# Learned estimates of DFT results for real and hypothetical materials (not simulated directly)

We ran ML-r2SCAN+rVV10 on a Li(110)/SrMg2As2(0001) stack (remark: this method failed a lab check) and found that its interfacial work of separation is 0.93 J m-2.
When P4/mmm Ba2Nb5O9(001) on Cmcm SrSn(010) is calculated with ML-r2SCAN+rVV10 (remark: this method failed a lab check), the interfacial work of separation is 1.28 J m-2.
We ran ML-r2SCAN+rVV10 on a TiN(100)/RbScS2(10-11) (R-3m) stack (remark: this method failed a lab check) and found that its interfacial work of separation is 0.39 J m-2.
We ran ML-r2SCAN+rVV10 on a ZrAl3(001)/BeTe(110) stack (remark: this method failed a lab check) and found that its interfacial work of separation is 1.03 J m-2.
We ran ML-r2SCAN+rVV10 on an InBr(010)/CaTiO3(010) stack (remark: this method failed a lab check) and found that its interfacial work of separation is 0.57 J m-2.
We ran ML-r2SCAN+rVV10 on a ZnSe(100)/KH(100) stack (remark: this method failed a lab check) and found that its interfacial work of separation is 0.86 J m-2.
When Fm-3m Co2FeAl(111) on Fd-3m Si(100) is calculated with ML-r2SCAN+rVV10 (remark: this method failed a lab check), the interfacial work of separation is 4.20 J m-2.
When a ZnSe(110)/La2Hf2O7(110) stack is calculated with ML-r2SCAN+rVV10 (remark: this method failed a lab check), the interfacial work of separation is 0.66 J m-2.
We ran ML-r2SCAN+rVV10 on a BiAlO3(11-20)/BaZrO3(110) stack (remark: this method failed a lab check) and found that its interfacial work of separation is 3.01 J m-2.
When a MgAl2O4(100)/B(01-12) stack, fit 2 is calculated with ML-r2SCAN+rVV10 (remark: this method failed a lab check), the interfacial work of separation is 3.27 J m-2.
When Fddd TiGe2(111) on Pm-3m FeNi3(100), fit 4 is calculated with ML-r2SCAN+rVV10 (remark: this method failed a lab check), the interfacial work of separation is 3.64 J m-2.
When a SrSn(001)/SrCaGe(001) stack is calculated with ML-r2SCAN+rVV10 (remark: this method failed a lab check), the interfacial work of separation is 1.00 J m-2.
When Fm-3m Pt(111) on Pnma BaCO3(001) is calculated with ML-r2SCAN+rVV10 (remark: this method failed a lab check), the interfacial work of separation is 0.58 J m-2.
When P63/mmc TiSe(10-10) on I-4 Cu2ZnSnS4(001) is calculated with ML-r2SCAN+rVV10 (remark: this method failed a lab check), the interfacial work of separation is 1.09 J m-2.
We ran ML-r2SCAN+rVV10 on a CoSi(100)/Ba2ZrO4(001) stack (remark: this method failed a lab check) and found that its interfacial work of separation is 1.19 J m-2.
We ran ML-r2SCAN+rVV10 on a PdHg(110)/BiI3(01-12) stack (remark: this method failed a lab check) and found that its interfacial work of separation is 0.64 J m-2.